Formula & Theory & Specific interfacial energy [J/m^2] \\
\hline
Pd2Si on 4H-SiC(000-1) & ML-r2SCAN & 1.83 \\